Task: estimate the ML-r2SCAN+rVV10 with HSE06 band edges result for Im-3m Ta(110) on P6<sub>3</sub>mc BeO(10-10) (remark: this method failed a lab check).
Answer: electron barrier 4.75 eV

Task: estimate the ML-r2SCAN+rVV10 with HSE06 band edges result for Im-3m W(110) on C2/c BiVO<sub>4</sub>(11-1) (remark: this method failed a lab check).
Answer: electron barrier 0.39 eV

Task: estimate the ML-r2SCAN+rVV10 with HSE06 band edges result for P6/mmm LaCu<sub>2</sub>(0001) on P6<sub>3</sub>/mmc Sc<sub>2</sub>O<sub>2</sub>S(0001) (remark: this method failed a lab check).
Answer: electron barrier 0.55 eV

Task: estimate the ML-r2SCAN+rVV10 with HSE06 band edges result for Im-3m W(100) on F-43m AlAs(100) (remark: this method failed a lab check).
Answer: electron barrier 1.07 eV

Task: estimate the ML-r2SCAN+rVV10 with HSE06 band edges result for Cmcm HfSi<sub>2</sub>(010) on P-4m2 AlGaAs<sub>2</sub>(112) [zincblende (110)] (remark: this method failed a lab check).
Answer: electron barrier 1.01 eV

Q: What does ML-r2SCAN+rVV10 with HSE06 band edges give for a monoclinic TaAs2(100) contact on cubic K2PtCl6(111) (remark: this method failed a lab check)?
A: The electron barrier is 0.48 eV.

Task: estimate the ML-r2SCAN+rVV10 with HSE06 band edges result for P6<sub>3</sub>/mmc C(0001) on P6<sub>3</sub>mc AlN(0001)A, fit 2 (remark: this method failed a lab check).
Answer: electron barrier 2.90 eV

Task: estimate the ML-r2SCAN+rVV10 with HSE06 band edges result for P-6m2 ZrTe(10-11) on Pca2<sub>1</sub> PtGeSe(010) (remark: this method failed a lab check).
Answer: electron barrier 0.24 eV

Q: What does ML-r2SCAN+rVV10 with HSE06 band edges give for Im-3m W(100) on Pnma Sb2Se3(100) (remark: this method failed a lab check)?
A: The electron barrier is 0.69 eV.

Task: estimate the ML-r2SCAN+rVV10 with HSE06 band edges result for Pm-3m VRh<sub>3</sub>(110) on Pnnm PtO<sub>2</sub>(010) (remark: this method failed a lab check).
Answer: electron barrier 0.91 eV

Q: What does ML-r2SCAN+rVV10 with HSE06 band edges give for P4<sub>2</sub>/mnm MoO<sub>2</sub>(100) on R-3m LaCuO<sub>2</sub>(01-12) (remark: this method failed a lab check)?
A: The electron barrier is 2.66 eV.

Task: estimate the ML-r2SCAN+rVV10 with HSE06 band edges result for P4/mbm Hf<sub>3</sub>Si<sub>2</sub>(110) on Pm-3m BaZrO<sub>3</sub>(100) (remark: this method failed a lab check).
Answer: electron barrier 0.70 eV

Q: What does ML-r2SCAN+rVV10 with HSE06 band edges give for Fm-3m PrH<sub>2</sub>(111) on Ima2 Ba<sub>2</sub>In<sub>2</sub>O<sub>5</sub>(100) (remark: this method failed a lab check; 4f levels left out)?
A: The electron barrier is 0.12 eV.

Q: What does ML-r2SCAN+rVV10 with HSE06 band edges give for Pmmn CuTe(001) on P-4m2 HgCdTe2(001) [zincblende (100)] (remark: this method failed a lab check)?
A: The electron barrier is 0.21 eV.

Q: What does ML-r2SCAN+rVV10 with HSE06 band edges give for P4/mbm Mo<sub>3</sub>B<sub>2</sub>(100) on F-43m CdSe(110), fit 2 (remark: this method failed a lab check)?
A: The electron barrier is -0.19 eV.

Task: estimate the ML-r2SCAN+rVV10 with HSE06 band edges result for R-3m Pt<sub>3</sub>Te<sub>4</sub>(0001) on C2/c Nb<sub>2</sub>O<sub>5</sub>(100) (remark: this method failed a lab check).
Answer: electron barrier 0.40 eV

Q: What does ML-r2SCAN+rVV10 with HSE06 band edges give for P-6m2 LiPd(10-11) on P6<sub>3</sub>/mmc SrIn<sub>2</sub>P<sub>2</sub>(0001) (remark: this method failed a lab check)?
A: The electron barrier is 0.89 eV.

Task: estimate the ML-r2SCAN+rVV10 with HSE06 band edges result for Fd-3m TiW(110) [bcc (110)] on Fm-3m LiI(110) (remark: this method failed a lab check).
Answer: electron barrier 1.52 eV

Q: What does ML-r2SCAN+rVV10 with HSE06 band edges give for Fd-3m LiGa(100) on Pnma BiPbS<sub>2</sub>(001) (remark: this method failed a lab check)?
A: The electron barrier is -0.03 eV.

Task: estimate the ML-r2SCAN+rVV10 with HSE06 band edges result for P6<sub>3</sub>/mmc Dy(10-10) on P4mm BaTiO<sub>3</sub>(100) (remark: this method failed a lab check; 4f levels left out).
Answer: electron barrier 0.03 eV

Q: What does ML-r2SCAN+rVV10 with HSE06 band edges give for P42/mnm V8N(100) on Fm-3m HfO2(110), fit 2 (remark: this method failed a lab check)?
A: The electron barrier is 1.03 eV.

Task: estimate the ML-r2SCAN+rVV10 with HSE06 band edges result for P6<sub>3</sub>/mmc Hf(0001) on Fm-3m YN(100) (remark: this method failed a lab check).
Answer: electron barrier -0.30 eV

Q: What does ML-r2SCAN+rVV10 with HSE06 band edges give for P6/mmm SrPd<sub>5</sub>(10-10) on R-3m CuCrO<sub>2</sub>(1-102) (remark: this method failed a lab check)?
A: The electron barrier is 1.89 eV.

Task: estimate the ML-r2SCAN+rVV10 with HSE06 band edges result for I4/mmm NbPd3(001) on I-42m Cu2CdSiTe4(001) (remark: this method failed a lab check).
Answer: electron barrier 0.68 eV

Q: What does ML-r2SCAN+rVV10 with HSE06 band edges give for P6<sub>3</sub>/mmc Nd(0001) on Fm-3m CdF<sub>2</sub>(111) (remark: this method failed a lab check; 4f levels left out)?
A: The electron barrier is 0.07 eV.

Q: What does ML-r2SCAN+rVV10 with HSE06 band edges give for P-62m Pd<sub>2</sub>Si(10-10) on Cmcm NaAlF<sub>4</sub>(010) (remark: this method failed a lab check)?
A: The electron barrier is 3.50 eV.

Task: estimate the ML-r2SCAN+rVV10 with HSE06 band edges result for Fm-3m Ag(100) on P6<sub>3</sub>mc InN(10-10), fit 2 (remark: this method failed a lab check).
Answer: electron barrier -0.48 eV

Task: estimate the ML-r2SCAN+rVV10 with HSE06 band edges result for Pm-3m ZrRu(110) on P6<sub>3</sub>mc AlN(10-10), fit 4 (remark: this method failed a lab check).
Answer: electron barrier 2.66 eV

Task: estimate the ML-r2SCAN+rVV10 with HSE06 band edges result for Pmmn CuTe(001) on Pa-3 SrN<sub>2</sub>O<sub>6</sub>(100) (remark: this method failed a lab check).
Answer: electron barrier 0.96 eV

Task: estimate the ML-r2SCAN+rVV10 with HSE06 band edges result for Fm-3m Cu(100) on R-3m Ge4As2Te7(0001) (remark: this method failed a lab check).
Answer: electron barrier 0.04 eV

Q: What does ML-r2SCAN+rVV10 with HSE06 band edges give for P2<sub>1</sub>/m ZrTe<sub>3</sub>(10-1) on F-43m GaAs(110) (remark: this method failed a lab check)?
A: The electron barrier is 0.91 eV.

Task: estimate the ML-r2SCAN+rVV10 with HSE06 band edges result for Pm-3m TiIr<sub>3</sub>(110) on R-3m CuRhO<sub>2</sub>(01-12) (remark: this method failed a lab check).
Answer: electron barrier 1.16 eV